Learned estimates of DFT results for known or invented materials.

Fm-3m Ca(100) on C2/c LiTa3O8(010); ML-r²SCAN+rVV10 with HSE06 band edges (remark: this method failed a lab check); electron barrier 0.26 eV
Ca₂GaMoO₅N (#36); ML-r2SCAN; formation energy -2.37 eV per atom
Hf6B3Pd8Pt10 (Pm-3m), (100) surface; ML-PBEsol; work function 4.61 eV
bilayer BaPSe3; ML-r²SCAN+rVV10 (remark: this method failed a lab check); work of separation 0.252 J/m²
Zr₂Si/BP(001) interface; ML-r2SCAN; interface energy 0.93 J/m²
amorphous Mo74Ti26; ML-r2SCAN (remark: a learned potential made the glass; the modulus is about 15% above a fully relaxed glass's); Young's modulus 137 GPa
Sr2CaZn3 (P4/mmm), (110) surface; ML-r2SCAN; adsorption energy of H by r2SCAN -0.50 eV
Mo₀.₄₅Si₀.₄₇H₀.₀₈ glass (density 2.586 g/cm³); ML-r²SCAN+rVV10 (remark: a learned potential made the glass); Young's modulus 208 GPa
Si₀.₃₆Mg₀.₃₅Y₀.₁₆Ti₀.₁₃O₁.₅₇ glass; ML-r2SCAN (remark: a learned potential made the glass); formation energy -3.12 eV/atom
BaB₆SbAs (#2), C_As; ML-r²SCAN+rVV10 with HSE06 band edges (remark: further charges may be stable); transition level above valence band (0/-1) 0.23 eV
Ho₂YAlO₆ (#14); ML-r2SCAN; bulk modulus 185 GPa
Y4HfTe4O2 (R-3m); ML-r2SCAN; bulk modulus 73 GPa